Estimated by a model fitted to DFT

With estimated DFT-HSE06, we obtain for the complex formed by manganese at an interstitial site and nitrogen on the oxygen site in monoclinic HfO2 [P21/c] (remark: shallow levels aren't counted) a (+/2+) defect level above the top of the valence band of 2.57 eV.
With ML-estimated DFT-HSE06, we obtain for the complex formed by nickel at an interstitial site and a substitutional indium dopant in cubic diamond (C) a pair binding energy (E_F at midgap, energy cost of separating the pair) of 1.81 eV.
With ML-DFT-HSE06, we obtain for phosphorus interstitial migration in zinc-blende AlAs [F-43m] (q = +1) a migration barrier of 0.96 eV.
With ML-DFT-HSE06, we obtain for diffusion of zirconium-site copper via zirconium vacancies in monoclinic ZrO2 [P21/c] (q = -6) a migration barrier of 2.33 eV.
Calculations on Ge on Si's site next to Na on Si's site in beta-Si3N4 [P63/m] with ML-estimated DFT-HSE06 yield a pair binding energy (E_F at midgap, energy cost of separating the pair) of -0.04 eV.
With ML-DFT-HSE06, we obtain for the complex formed by a nitrogen monovacancy and a nitrogen monovacancy in w-AlN (remark: shallow levels aren't counted) a (2+/3+) defect level above the top of the valence band of 0.57 eV.
Calculations on the complex formed by selenium on the oxygen site and silver on the aluminum site in corundum (Al2O3) with ML-predicted DFT-HSE06 (remark: shallow levels aren't counted) yield a (-/0) defect level below the bottom of the conduction band of 5.68 eV.
Calculations on K on Zn's site next to Sc on Zn's site in wurtzite ZnO [P63mc] with ML-estimated DFT-HSE06 yield a pair binding energy (neutral pair from neutral constituents, energy cost of separating the pair) of 3.06 eV.
With ML-estimated DFT-HSE06, we obtain for Ag on In's site next to Sn on In's site in zinc-blende InP [F-43m] a pair binding energy (neutral pair from neutral constituents, energy cost of separating the pair) of 1.47 eV.
Calculations on In on C's site next to interstitial Cu in 4H-SiC [P63mc] with surrogate DFT-HSE06 yield a pair binding energy (neutral pair from neutral constituents, energy cost of separating the pair) of 2.24 eV.
With ML-estimated DFT-HSE06, we obtain for B on Be's site next to K on Be's site in wurtzite BeO [P63mc] (remark: shallow levels aren't counted) a (5-/4-) defect level above the top of the valence band of 9.42 eV.
With surrogate DFT-HSE06, we obtain for the complex formed by chlorine on the oxygen site and arsenic on the hafnium site in HfSiO4 [I41/amd] a pair binding energy (E_F at midgap, energy cost of separating the pair) of 1.19 eV.